## VB2 deposited on Si(001), with interfacial Mg
ML-r2SCAN with HSE06 band edges results
remark: this method failed a lab check
electron injection barrier: 0.44 eV

## W5Si3 deposited on Si(110)
ML-r2SCAN results
interfacial energy: 1.42 J m⁻²

## film of LaH2(111) on PbTi3O7(001)
ML-r2SCAN+rVV10 results
remark: this method failed a lab check
work of interfacial separation: 1.87 J m⁻²

## NiZn3 (space group Pm-3m)
ML-r2SCAN results
remark: without LO-TO splitting
maximum zone-center phonon frequency (no LO-TO splitting): 226 cm^-1